Surrogate-model predictions

HfZrO4 in Pc, Ca atom occupying a Zr site next to I substituting for O, an ordered alloy by ML-predicted HSE06 -> binding energy (positive if they attract) (Fermi level at mid-gap) 0.81 eV
diamond (C), N_C substitutional defect and Fe at an interstitial site on neighbouring sites by ML-estimated HSE06 (remark: shallow levels aren't counted) -> +2/+1 thermodynamic level (from VBM) 0.69 eV
quartz-type GeO2, Be on Ge's site next to Ga on Ge's site by ML-estimated HSE06 (remark: shallow levels aren't counted) -> ε(-1/-2) − E_V 3.24 eV
rock-salt MgO, C on Mg's site next to Ti on Mg's site by estimated HSE06 -> complex binding energy for total charge -2 2.04 eV
SiC in F-43m, P atom at an interstitial site in charge state 0, 3C by surrogate r2SCAN -> migration enthalpy 1.54 eV
beta-Ga2O3 in C2/m, single B atom replacing Ga as a nearest neighbour of the N_O substitutional defect by estimated HSE06 -> complex binding energy, B_Ga(0) + N_O(+2) → B_Ga–N_O(+2) 0.8 eV
bixbyite Y2O3, Cu_i defect immediately neighbouring Ga at a site normally held by O by ML-HSE06 (remark: shallow levels aren't counted) -> thermodynamic +4/+2 level above the valence band 2.38 eV
HfO2 in Pca21, one Y atom in place of a host Hf atom paired with the W-on-Hf substitution at nearest-neighbour distance by ML-predicted HSE06 (remark: shallow levels aren't counted) -> thermodynamic charge transition level (-5/-7) from the valence band 5.89 eV
α-Al2O3 in R-3c, nearest-neighbour pair of P substituting for Al and the Mo_Al substitutional defect by ML-HSE06 (remark: shallow levels aren't counted) -> +3/+2 thermodynamic level (from VBM) 3.51 eV
AlAs, -2 state of Zr_Al with a neighbouring V_Al, zinc-blende by ML-estimated r2SCAN -> long-range migration barrier 1.97 eV
wurtzite GaN in P63mc, complex of Br on the N sublattice and the F-on-N substitution at nearest-neighbour separation by ML-estimated HSE06 -> binding energy in the neutral charge state 0.9 eV
β-Si3N4, Re occupying one Si site adjacent to the O_i defect by surrogate HSE06 (remark: shallow levels aren't counted) -> energy of the -2/-3 transition above the valence band top 5.22 eV
α-quartz SiO2 in P3221, first-neighbour pair formed by one Na atom in place of a host Si atom and the V_O defect by estimated HSE06 -> pair binding energy (Na_Si(-2) + v_O(0) → Na_Si–v_O(-2)) 3.16 eV
3C-GaP, Li on Ga's site next to Te on P's site by ML-predicted HSE06 -> energy lowering upon pairing, Li_Ga(-1) + Te_P(+1) → Li_Ga–Te_P(0) 0.93 eV
ZnTe, interstitial Co atoms with charge +2, zinc-blende by ML-estimated r2SCAN -> migration energy 0.46 eV
hafnon, HfSiO4, Y-on-Hf substitution directly beside Lu occupying one Hf site by ML-predicted HSE06 (remark: shallow levels aren't counted) -> -1/-2 thermodynamic level below the CBM 6.52 eV
m-ZrO2, F on O's site next to Mn on Zr's site by ML-estimated HSE06 (remark: shallow levels aren't counted) -> location of ε(0/-1) above the valence band edge 2.58 eV
zinc-blende InP, mobile interstitial Ba [+2] by ML-estimated r2SCAN -> diffusion barrier 1.24 eV
Si in Fd-3m, Se migration by the vacancy mechanism, diamond-cubic, on Si's site, paired with a vacancy of Si, charge +2 by ML-r2SCAN -> rate-limiting migration barrier 1.95 eV
germanium, Re on the Ge site paired with a C_i interstitial by surrogate HSE06 -> charge-neutral pair binding energy 1.51 eV
zinc blende SiGe in F4̄3m, complex of interstitial vanadium and substitutional Nb on the Si site, ordered alloy by surrogate HSE06 hybrid DFT -> binding energy of the complex ((Nb_Si–vanadiumᵢ)²⁺ from Nb_Si¹⁺ + vanadiumᵢ¹⁺, energy released on pairing) 0.39 eV
wurtzite AlN, Ca_Al-N_Al pair by estimated HSE06 -> charge-neutral pair binding energy 2.62 eV
LaAlO3, mobile interstitial Ge, q = 0, rhombohedral by estimated HSE06 -> migration energy 0.97 eV
litharge-type SnO, nearest-neighbour configuration of the Cu interstitial and Al occupying one Sn site by ML-HSE06 -> binding energy evaluated at the valence band's top -0.01 eV
wurtzite ZnO, N_i-Zn_i complex by ML-predicted HSE06 -> energy lowering upon pairing, N_i(-1) + Zn_i(+2) → N_i–Zn_i(+1) 2.08 eV
La2O3, Cl_O–V_O complex in the +1 charge state, hexagonal by ML-r2SCAN -> activation energy for migration 2.63 eV
crystalline InGaZnO4, with Ga and Zn ordered in rows, Sc substituting for Zn and one Ge atom in place of a host Zn atom on neighbouring sites by ML-HSE06 (remark: shallow levels aren't counted) -> +3/+1 ionization level above the VBM 2.98 eV
BeO in P63mc, migration of interstitial S, wurtzite, charge 0 by ML-predicted r2SCAN -> migration enthalpy 1.4 eV
c-BN, C_N-In_B pair by ML-estimated HSE06 -> fixed-charge binding energy (q = +2) 1.14 eV
rutile TiO2, single Cu atom replacing Ti as a nearest neighbour of an interstitial C atom by surrogate HSE06 -> binding energy (attraction positive) for Cu_Ti(0) + C_i(+4) → Cu_Ti–C_i(+4) 0.79 eV
bulk 2H-MoS2, Cu interstitial beside Al on the Mo site by surrogate HSE06 (remark: shallow levels aren't counted) -> -1/-2 level, VBM-referenced 0.55 eV
cubic In2O3, Be on the In sublattice directly beside the Fe_i defect by surrogate HSE06 (remark: shallow levels aren't counted) -> ε(+2/+1) referenced to the valence band edge 1.19 eV